* TiSn$_{9}$O$_{20}$ [#12]: ML-r2SCAN meta-GGA formation energy -2.0 eV per atom